Machine-learning estimates, not calculations

estimated r2SCAN+rVV10 gives Im-3m V(100) on I41md TaAs(001) a work of separation (WoS) of 4.8 J/m2.
estimated r2SCAN+rVV10 predicts that the PtSe2(0001) (P-3m1)/Nd(0001) (P63/mmc) interface has a work of separation (WoS) of 2.4 J/m2.
estimated r2SCAN+rVV10 gives the SrSn(010) (Cmcm)/CuAlO2(01-12) (R-3m) interface (remark: this method failed a lab check: work of separation) a work of separation (WoS) of 0.8 J/m2.
estimated r2SCAN+rVV10 gives the TiSi(001) (Pnma)/Ag2BaS2(0001) (P-3m1) interface (remark: this method failed a lab check: work of separation) a work of separation (WoS) of 1.6 J/m2.
estimated r2SCAN+rVV10 predicts that P4/nmm ZrSiSe(001) on P63/mmc Tl(10-10) has a work of separation (WoS) of 0.6 J/m2.
estimated r2SCAN+rVV10 gives the Ag2BaGeS4(001) (I-42m)/BaTe(100) (Fm-3m) interface a work of separation (WoS) of 0.6 J/m2.
estimated r2SCAN+rVV10 predicts that the Nb6C5(110) (C2/m)/Zr3AlN(010) (Cmcm) interface has a work of separation (WoS) of 3.9 J/m2.
estimated r2SCAN+rVV10 predicts that P21/m Ir4Si5(001) on P4mm BaTiO3(100) (remark: this method failed a lab check: work of separation) has a work of separation (WoS) of 2.1 J/m2.
estimated r2SCAN+rVV10 gives Fm-3m Co2FeAl(100) on P6/mmm YSi2(10-10) a work of separation (WoS) of 5.1 J/m2.
estimated r2SCAN+rVV10 gives P63/mmc Be(10-10) on I4/mcm Nb5Ge3(110) a work of separation (WoS) of 4.1 J/m2.
estimated r2SCAN+rVV10 predicts that the HoMg(100) (Pm-3m)/ScAl3(100) (Pm-3m) interface has a work of separation (WoS) of 2.5 J/m2.
estimated r2SCAN+rVV10 predicts that the ThSe(100) (Fm-3m)/TmMg(100) (Pm-3m) interface has a work of separation (WoS) of 1.5 J/m2.